Estimates, from a fitted model

Columns: ML-estimated band gap E_g [eV]; ML-estimated melting point [K]; ML-estimated modulus of compression [gigapascals]
Al0.65P0.65B0.35As0.35 1.96 1700 104
NH6SiBC2Cl1.6Br0.4 5.56 450 11.3
KTa₂.₉₆Bi₀.₀₄CuO₉ 2.43 1800 150
Ba₀.₀₁Ca₀.₉₉S 4.54 2700 63
CdSr₂S₃ 3.12 1600 54
AsCCa3 1.08 1600 56
K₂O₃ 1.86 740 30.9
ZnLi₂O₂ 4.63 1500 90
Gd₂Sn₁.₆V₀.₄O₇ 3.78 2000 188
EuCo4In2Si4 0.27 1400 130
Co₂V₆SrTeO₂₀ 1.78 1200 65
Ni₃CI₁₀ 1.73 610 14.0
DyS₀.₄Se₀.₆I 2.75 1500 25.2
Nd₂FeAlO₆ 2.46 2000 190
Na4Ti2Zn2SiSe10 1.50 1000 29.2
Cr₅Sc₂YbS₁₀ 0.78 1700 84